Estimates for ideal, clean interfaces

{"formula": "V2B3 (010) [Cmcm] grown on ThRh3 (100) [Pm-3m]", "xc": "ML-r²SCAN+rVV10", "work of separation [J/m²]": 7.15}
{"formula": "Ru2B3 (10-10) [P63/mmc] grown on PtIn2 (110) [Fm-3m]", "xc": "ML-r²SCAN+rVV10", "work of separation [J/m²]": 2.64}
{"formula": "NiSi3P4 (102) [I-42m] grown on Y2Ti2O7 (110) [Fd-3m]", "xc": "ML-r²SCAN+rVV10", "work of separation [J/m²]": 1.16}
{"formula": "LaZn (111) [Pm-3m] grown on Ti2O3 (11-20) [R-3c]", "xc": "ML-r²SCAN+rVV10", "work of separation [J/m²]": 1.57}